ML-r2SCAN gives Na5 Rh1 (R3m) a predicted E_gap of 0.00 eV.

ML-r2SCAN predicts that Cu1 Fe2 In5 Ni6 Pd8 (Pn-3) has a predicted E_gap of 0.00 eV.

ML-PBEsol gives Ca1 O3 W1 (P-6m2) a predicted E_gap of 0.11 eV.

ML-r2SCAN predicts that copper antimony ditelluride (P4/mmm) has a predicted E_gap of 0.00 eV.

ML-r2SCAN predicts that Al4 Co5 Ti1 (P4/mmm) has a predicted E_gap of 0.00 eV.

ML-r2SCAN gives Fe2 Mg1 Pt1 (F-43m) a predicted E_gap of 0.00 eV.

ML-r2SCAN gives Be1 Ca2 Cs2 S4 (Ibam) a predicted E_gap of 3.35 eV.

ML-r2SCAN gives Ga1 La2 Se4 Sn1 Y4 (P4/mmm) a predicted E_gap of 0.00 eV.

ML-r2SCAN gives Ga2 Ti2 Zn1 (Cmmm) a predicted E_gap of 0.00 eV.

ML-r2SCAN predicts that Al2 Pd4 Ti3 (C2/m) has a predicted E_gap of 0.00 eV.

ML-r2SCAN predicts that Pd3Hg (Pm-3m) has a predicted E_gap of 0.00 eV.

ML-r²SCAN+rVV10 gives Ar2 Rb6 Se13 V3 (P-6) a predicted E_gap of 0.70 eV.